A fitted model's guesses for possibly hypothetical materials.

We ran ML-r2SCAN on La7O12 (R-3) and found that its first-moment Debye temperature is 456 K.